Learned estimates of DFT results for possibly hypothetical materials (not first-principles results).

Formula	Space group	Case	Theory	Remark	Result
HfTi (110) surface	Cmcm, no. 63	-	ML-r2SCAN	-	surface energy 2.1 J/m2
ZnS1−xTex (x = 0.3125)–InxAl1−xAs (x = 0.5625) heterointerface, pseudomorphic on GaAs(001)	-	-	ML-HSE06+SOC	this method failed a lab check	hole barrier from the first layer into the second -0.5 eV
Al0.91Te0.09O0.618N0.618 glass	-	-	ML-r2SCAN+rVV10	a learned potential made the glass	formation energy -2.1 eV/atom
amorphous Ge12Se59Te29	-	-	ML-r2SCAN with HSE06's shift	a learned potential made the glass; this method failed a lab check	predicted Tauc gap 1.1 eV
Cr2MnNi9	P4/mmm	-	ML-r2SCAN	-	predicted band gap 0.0 eV
Be4AsPI2	P21	-	ML-r2SCAN+rVV10, quasi-harmonic to first order	-	mean linear thermal expansion at 300 K by r2SCAN 11 10⁻⁶/K
La4Mg3BeIn4Te16	P-1	-	ML-r2SCAN+rVV10	-	mean electron mass 0.8 m_e
KCaTl3H2Se2S2	Pmm2	-	ML-HSE06	-	predicted band gap 1.3 eV
glassy Ca62Mg23La15	-	-	ML-r2SCAN	a learned potential made the glass	formation energy 0.1 eV/atom
Na2TlFeI6	R-3, no. 148	-	ML-r2SCAN	-	energy of formation -0.8 eV/atom
Ra3Sc2WO9	P-3m1, no. 164	-	ML-r2SCAN	-	static permittivity 32
Sc(0001) on Al2O3(01−12) (corundum structure)	-	-	ML-r2SCAN+rVV10 with HSE06 band edges	-	electron barrier 3.0 eV
bilayer ScTe2	-	-	ML-r2SCAN+rVV10	this method failed a lab check	work of separation 0.35 J/m²
La5Mn3Co3Sn13	R3	-	ML-r2SCAN	-	predicted band gap 0.0 eV
CuP2H15C11NO10 (11-2) surface	P-1, no. 2	from the bulk band edges	ML-HSE06	-	ionization energy 7.5 eV
Sc2Sn2O7	C2/m, no. 12	scandium vacancy migration, ion charge: 3, path: the easiest	ML-r2SCAN on a learned potential's paths	-	migration barrier 1.9 eV
Si69H20N11 glass (2.388 g/cc)	-	-	ML-r2SCAN	a learned potential made the glass	static dielectric constant 15
NaTmF4	P-1	-	ML-r2SCAN	-	hole mass 10 m_e
Al8ZnCr6GeSe21	Fddd	-	ML-r2SCAN+rVV10	-	shear modulus 30 GPa
CaCN2	R-3m, no. 166	Si_N center	ML-r2SCAN with HSE06 band edges	further charges may be stable	transition level above valence band (0/-1) 2.8 eV
a-Ho0.8Sc0.2O1.09N0.27/GaN	-	-	ML-r2SCAN with hybrid band edges	a learned potential made the glass; this method failed a lab check; 4f levels left out	electron barrier 1.1 eV
Cd2ZnTe3	Cc	(110) surface	ML-r2SCAN+rVV10	-	ionization energy 5.5 eV
BaSr3	Pmmm, no. 47	-	ML-r2SCAN	-	bulk modulus 10 GPa
Ag	Fm-3m	dilute Hf solute	ML-r2SCAN	-	heat of solution from its element 0.5 eV